Sb16Se3 in R-3m by ML-r²SCAN+rVV10 -> volume-normalised absorption cross-section of a small spherical particle in water over 400–700 nm 7.21 μm²/μm³
Gd3Fe10Cl5 in P21/c by ML-DFT-r2SCAN -> V/N 17.8 Å³/atom
Mn3RuCl2F6 in C2/m by ML-DFT-r2SCAN -> V/N 15.4 Å³/atom
Ba6Ga2Hg3GeS10 in P-3m1 by ML-DFT-r2SCAN -> Debye temperature from the mean phonon frequency 277 K